A fitted model's guesses for known or invented materials (not calculations).

compound & space group & method & VB spin splitting [meV] \\
\hline
cubic Ca$_{8}$PdS$_{4}$ & F$\bar{4}$3m, cubic & ML-r²SCAN + spin-orbit coupling & 0.02 \\
orthorhombic Dy$_{2}$SnMoO$_{8}$ & Cmmm, orthorhombic & ML-r²SCAN + spin-orbit coupling & 0.00 \\
orthorhombic Ba$_{10}$Ca$_{5}$Sn$_{6}$Sb$_{18}$ & Pbam, orthorhombic & ML-r²SCAN + spin-orbit coupling & 0.00 \\
trigonal GdAlCu$_{2}$O$_{4}$ & P$\bar{3}$m1, trigonal & ML-r²SCAN + spin-orbit coupling & 0.00 \\
orthorhombic Cs$_{2}$K$_{9}$Fe$_{2}$PS$_{17}$ & P2$_{1}$2$_{1}$2, orthorhombic & ML-r²SCAN + spin-orbit coupling & 0.02 \\
trigonal Ti$_{2}$H$_{16}$Pb$_{8}$O$_{3}$ & P$\bar{3}$1m, trigonal & ML-r²SCAN + spin-orbit coupling & 0.00 \\
tetragonal SrCeAsP & P4mm, tetragonal & ML-r²SCAN + spin-orbit coupling & 0.26 \\
trigonal CaInIO$_{6}$ & P$\bar{3}$1c, trigonal & ML-r²SCAN + spin-orbit coupling & 0.00 \\
orthorhombic ZrNCl & Pmmn, orthorhombic & ML-r²SCAN + spin-orbit coupling & 0.00 \\
triclinic C$_{18}$H$_{12}$Br$_{2}$F$_{4}$As$_{2}$ & P$\bar{1}$, triclinic & ML-r²SCAN + spin-orbit coupling & 0.00 \\
monoclinic BaV$_{2}$WO$_{8}$ & P2$_{1}$/c, monoclinic & ML-r²SCAN + spin-orbit coupling & 0.00 \\
BiIr₂SbSe₂ & P2₁ & ML-r²SCAN + spin-orbit coupling & 89.74 \\
rhombohedral Na$_{4}$CdU$_{3}$N$_{8}$ & R$\bar{3}$m, rhombohedral & ML-r²SCAN + spin-orbit coupling & 0.00 \\
rhombohedral Ag$_{4}$Hf$_{7}$S$_{16}$ & R3m, rhombohedral & ML-r²SCAN + spin-orbit coupling & 0.07 \\
K2RuOZrCl5 & Pnma & ML-r²SCAN + spin-orbit coupling & 0.00 \\
Ag3SbTe3 & Fmmm & ML-r²SCAN + spin-orbit coupling & 0.00 \\